Surrogate-model predictions

{"formula": "MgO(100)/PbSe(110) interface", "xc": "ML-r2SCAN+rVV10", "work of separation [J/m²]": 0.48}
{"formula": "V3Ge(111)/AuSn(0001) interface", "xc": "ML-r2SCAN+rVV10", "work of separation [J/m²]": 3.19}
{"formula": "LiCl(100)/CdO(100) interface", "xc": "ML-r2SCAN+rVV10", "work of separation [J/m²]": 0.52}
{"formula": "WN(10-10)/NiTe2(0001) interface", "xc": "ML-r2SCAN+rVV10", "work of separation [J/m²]": 0.49}
{"formula": "IrGe(001)/Pd4Se(100) interface", "xc": "ML-r2SCAN+rVV10", "work of separation [J/m²]": 3.43}
{"formula": "AuZn(110)/Ta5Si3(110) interface", "xc": "ML-r2SCAN+rVV10", "work of separation [J/m²]": 3.37}
{"formula": "MnIr(112)/WC(10-11) interface", "xc": "ML-r2SCAN+rVV10", "work of separation [J/m²]": 4.64}
{"formula": "PdHg(101)/Mg2V2O7(001) interface", "xc": "ML-r2SCAN+rVV10", "remark": "this method failed a lab check: work of separation", "work of separation [J/m²]": 0.58}
{"formula": "Nb3B4(001)/MgCu2(100) interface", "xc": "ML-r2SCAN+rVV10", "work of separation [J/m²]": 3.44}
{"formula": "In(001)/ScNi2(110) interface", "xc": "ML-r2SCAN+rVV10", "work of separation [J/m²]": 2.91}
{"formula": "Nb3Au(111)/SrH2(001) interface", "xc": "ML-r2SCAN+rVV10", "remark": "this method failed a lab check: work of separation", "work of separation [J/m²]": 1.83}
{"formula": "Cmcm YGe(010) on I4/mmm Bi2O2Se(103)", "xc": "ML-r2SCAN+rVV10", "remark": "this method failed a lab check: work of separation", "work of separation [J/m²]": 1.84}
{"formula": "Cu2SnTe3(010)/ZnCl2(100) interface", "xc": "ML-r2SCAN+rVV10", "remark": "this method failed a lab check: work of separation", "work of separation [J/m²]": 0.54}
{"formula": "TiGa3(001)/SiO2(001) [I-42d] interface", "xc": "ML-r2SCAN+rVV10", "remark": "this method failed a lab check: work of separation", "work of separation [J/m²]": 1.9}
{"formula": "Pt3Sn(111)/ThO2(111) stack", "xc": "ML-r2SCAN+rVV10", "remark": "this method failed a lab check: a work of adhesion's change between two substrates", "work of separation [J/m²]": 1.02}
{"formula": "TiN(001)/TiB(101) stack", "xc": "ML-r2SCAN+rVV10", "remark": "this method has passed no lab check, and failed one on pairs that react", "work of separation [J/m²]": 2.57}